Estimates, from a fitted model

Columns: ML-estimated band gap [eV]; ML-estimated θ_D [K]; ML-estimated mean atomic volume [Å³]; ML-estimated thermal conductivity [W/(m K)]
BaBiCl0.9I0.1O2: 3.53 196 22.0 1.08
Cu8SiSe5.82Te0.18 (Pmn21, no. 31): 1.35 236 18.28 0.87
RbAlS3: 3.08 210 26.6 1.04
As3 Ba2: 0.66 209 31.6 1.00
PbSe0.92S0.08 (Fm-3m, no. 225): 0.23 166 28.5 1.42
Ba18 La2 Ni2 S8 Se15: 1.91 212 31.2 0.76
PbFe0.77Nb0.23O3: 2.15 307 12.90 1.99
FeH6O2SeCl3 (Pbcm): 3.05 260 14.06 1.39
Nb1 O4 Re1: 1.03 488 11.30 5.5
Ge1 K1 Se4 Y1: 2.24 189 28.5 1.10
KNdSi0.95Ge0.05S4: 3.50 240 25.1 1.14
Li1.96Cu0.04GePbS4: 2.27 258 20.7 1.23
Ba5 In4 Se7 Te4: 1.84 167 33.2 0.56
In2 La8 S15: 2.16 283 24.3 1.20
Cu1 Nd2 O5 Sr1: 2.13 397 13.97 2.29
Zn0.17ZrSe0.08Te1.92: 0.27 196 29.4 1.17